# Machine-learning estimates for possibly hypothetical materials

CaIr2Te2 (P4/nmm) was studied in ML-r2SCAN, where its optical dielectric constant (real part, 633 nm) equals 2.8.
Within ML-r2SCAN, P6ScSn5 (C2/m) is found to have an optical dielectric constant (real part, 633 nm) of 11.4.
Within ML-r2SCAN, Ca2PdZn3Ga4 (P-4m2) is found to have an optical dielectric constant (real part, 633 nm) of -12.7.
La2ScPd3Ge4 (P-4m2) was studied in ML-r2SCAN, where its optical dielectric constant (real part, 633 nm) equals 1.5.
AlAuIr2Ni2Ti2 (P-4m2) was studied in ML-r2SCAN, where its optical dielectric constant (real part, 633 nm) equals 7.9.
Al2Pd9Pt14Sr2Zn3 (P-62m) was studied in ML-r2SCAN, where its optical dielectric constant (real part, 633 nm) equals -6.0.
CIn2NZr4 (P-3m1) was studied in ML-r2SCAN, where its optical dielectric constant (real part, 633 nm) equals 4.0.
Within ML-r2SCAN, Au4Ge3Pt8Rh9Sr6 (P-3m1) is found to have an optical dielectric constant (real part, 633 nm) of -3.3.
Within ML-r2SCAN, Zr4Sn2Al (R-3m) is found to have an optical dielectric constant (real part, 633 nm) of 3.8.
CaGa2ReSn (I-4m2) was studied in ML-r2SCAN, where its optical dielectric constant (real part, 633 nm) equals 7.4.
CuIn5NiSr (Imm2) was studied in ML-r2SCAN, where its optical dielectric constant (real part, 633 nm) equals -10.9.
Within ML-r2SCAN, BaBi3Pd (Pmn2_1) is found to have an optical dielectric constant (real part, 633 nm) of -2.3.
Within ML-r2SCAN, C4Cu2Rh3Sc8Se10 (I-4) is found to have an optical dielectric constant (real part, 633 nm) of 11.9.
Within ML-r2SCAN, Sc2FeMg3 (R-3m) is found to have an optical dielectric constant (real part, 633 nm) of -5.3.
GaSTe2Zr4 (P2/m) was studied in ML-r2SCAN, where its optical dielectric constant (real part, 633 nm) equals 3.3.
Au11Co3Mg2Ta3Zn3 (I4/mmm) was studied in ML-r2SCAN, where its optical dielectric constant (real part, 633 nm) equals -6.5.
Nd3Te2Se2 (I-43d) was studied in ML-r2SCAN, where its optical dielectric constant (real part, 633 nm) equals 8.3.
AgRh4W8 (F-43m) was studied in ML-r2SCAN+rVV10, where its optical dielectric constant (real part, 633 nm) equals 3.5.
Within ML-r2SCAN, C8Fe9Ru3 (R32) is found to have an optical dielectric constant (real part, 633 nm) of 2.8.
MnO6PdRh (P-31c) was studied in ML-r2SCAN, where its optical dielectric constant (real part, 633 nm) equals 8.5.
Tb2CoLa8 (P4/mmm) was studied in ML-r2SCAN, where its optical dielectric constant (real part, 633 nm) equals -8.6.
C3MoTa3 (Cmcm) was studied in ML-r2SCAN, where its optical dielectric constant (real part, 633 nm) equals 3.7.
Zr2S (C2/m) was studied in ML-r2SCAN, where its optical dielectric constant (real part, 633 nm) equals 2.7.
BaPt5Ir7 (Imm2) was studied in ML-r2SCAN, where its optical dielectric constant (real part, 633 nm) equals -16.8.